Machine-learning estimates, not calculations

We ran surrogate r2SCAN+rVV10 on chalcopyrite CuAlTe2(001) with a cubic FeRh(110) overlayer (remark: this method failed a lab check: work of separation) and found that its work of separation is 1.56 J/m².
We ran surrogate r2SCAN+rVV10 on bct In(110) with a tetragonal BaNb4O6(100) overlayer and found that its work of separation is 1.56 J/m².
When cubic ZrOS(100) with a cubic YPt3(110) overlayer is calculated with surrogate r2SCAN+rVV10 (remark: this method failed a lab check: work of separation), the work of separation is 2.3 J/m².
When chalcopyrite-type ZnSnSb2(110) with an orthorhombic YF3(010) overlayer is calculated with surrogate r2SCAN+rVV10, the work of separation is 0.3 J/m².
When hexagonal Tc(10-10) with a Mn5Si3-type Ti5Si3(10-10) overlayer is calculated with surrogate r2SCAN+rVV10, the work of separation is 4.79 J/m².
When anti-Ruddlesden-Popper Na4OI2(001) with a cubic YZn(110) overlayer is calculated with surrogate r2SCAN+rVV10 (remark: this method failed a lab check: work of separation), the work of separation is 0.34 J/m².
We ran surrogate r2SCAN+rVV10 on F-43m BeTe(110) on P-4m2 AlInP2(112) [zincblende (110)] and found that its work of separation is 1.58 J/m².
When monoclinic BiSe2(100) with a cubic ZnGa2O4(110) overlayer is calculated with surrogate r2SCAN+rVV10, the work of separation is 1.01 J/m².
We ran surrogate r2SCAN+rVV10 on trigonal Ag2F(10-10) with a TiSi2(111) [Fddd] overlayer and found that its work of separation is 1.71 J/m².
When tetragonal MoSi2(101) with a CrB-type NiB(110) overlayer is calculated with surrogate r2SCAN+rVV10, the work of separation is 3.34 J/m².
When hexagonal ScB2(10-11) with an α-Ga(001) overlayer is calculated with surrogate r2SCAN+rVV10, the work of separation is 2.27 J/m².
When Pm-3m ErMg(110) on P-3m1 Zr5Te6(11-20) is calculated with surrogate r2SCAN+rVV10, the work of separation is 1.88 J/m².
We ran surrogate r2SCAN+rVV10 on half-Heusler DyNiSb(100) with a NaCl-type KH(100) overlayer and found that its work of separation is 0.89 J/m².
We ran surrogate r2SCAN+rVV10 on monoclinic AlNbO4(001) with a B1 KF(100) overlayer and found that its work of separation is 0.55 J/m².
We ran surrogate r2SCAN+rVV10 on orthorhombic Pd3S(110) with a TaN(11-20) [P-6m2] overlayer and found that its work of separation is 3.31 J/m².
We ran surrogate r2SCAN+rVV10 on β-Li3Sb(111) with an orthorhombic SnS(100) overlayer and found that its work of separation is 0.58 J/m².
We ran surrogate r2SCAN+rVV10 on Fm-3m Co2FeSi(100) on Fm-3m ScS(100) and found that its work of separation is 2.24 J/m².
When hexagonal Hf2S(0001) with a cubic CoSi(110) overlayer is calculated with surrogate r2SCAN+rVV10, the work of separation is 4.05 J/m².
When P4/nmm HfSiS(001) on F-43m InP(110) is calculated with surrogate r2SCAN+rVV10 (remark: this method failed a lab check: work of separation), the work of separation is 0.31 J/m².
When monoclinic Al2O3(100) with a B2 TbZn(100) overlayer is calculated with surrogate r2SCAN+rVV10 (remark: this method failed a lab check: work of separation), the work of separation is 1.18 J/m².
When TiO2(112) [I4_1/amd] with a rhombohedral Ti5Al2C3(0001) overlayer is calculated with surrogate r2SCAN+rVV10 (remark: this method failed a lab check: work of separation), the work of separation is 2.93 J/m².
When NaCl-type ThP(100) with a hexagonal YCu5(0001) overlayer is calculated with surrogate r2SCAN+rVV10, the work of separation is 2.17 J/m².
When P4/nmm PbBrF(001) on Fddd Ag2SO4(001) is calculated with surrogate r2SCAN+rVV10, the work of separation is 0.42 J/m².
We ran surrogate r2SCAN+rVV10 on orthorhombic Nb2B3(010) with a trigonal Co2AlSi2(0001) overlayer and found that its work of separation is 4.28 J/m².
We ran surrogate r2SCAN+rVV10 on a Ga(010) coating on PtSi(011) (MnP type) (remark: this method has passed no lab check, and failed one on pairs that react) and found that its work of separation is 2.09 J/m².
We ran surrogate r2SCAN+rVV10 on α-GaF3(0001) with a Mn5Si3-type Y5Si3(0001) overlayer (remark: this method failed a lab check: work of separation) and found that its work of separation is 3.48 J/m².
We ran surrogate r2SCAN+rVV10 on trigonal BaSb2O6(10-11) with a hexagonal AlN(10-10) overlayer and found that its work of separation is 2.3 J/m².
When cubic CaS(100) with a cubic TiW(100) [bcc (100)] overlayer is calculated with surrogate r2SCAN+rVV10 (remark: this method failed a lab check: work of separation), the work of separation is 1.07 J/m².
When hexagonal NiSb(10-11) with a B1 NdTe(100) overlayer is calculated with surrogate r2SCAN+rVV10, the work of separation is 1.79 J/m².
We ran surrogate r2SCAN+rVV10 on cubic VFeSb(110) with a cubic CsPbCl3(110) overlayer and found that its work of separation is 1.14 J/m².
When hexagonal Dy(0001) with a hexagonal Ta2AlC(0001) overlayer is calculated with surrogate r2SCAN+rVV10, the work of separation is 3.48 J/m².
We ran surrogate r2SCAN+rVV10 on cubic BaSnO3(110) with a cubic CuI(100) overlayer and found that its work of separation is 0.74 J/m².